Estimates from a network trained on simulations for real and hypothetical materials.

[an ML model of a dielectric-dependent hybrid + spin-orbit coupling] SrGeO3/LaAl0.5Sc0.5O3 on PbHf0.75Sn0.25O3(001) (remark: this method failed a lab check): VBO (first layer − the second layer) = 0.25 eV
[ML-r²SCAN+rVV10] antimony [R-3m, No. 166], dilute Y solute: E_sol relative to the pure solute element = -1.10 eV
[ML-r²SCAN] Cr₃Mg/a-ZrO₂, interfacial oxygen 4.5 nm⁻² (remark: a learned potential made the glass; this method failed a lab check): WF_eff = 3.71 eV
[ML-HSE06] Y₃CuO₆(110) surface [P-1, No. 2], from the bulk band edges: IP = 6.91 eV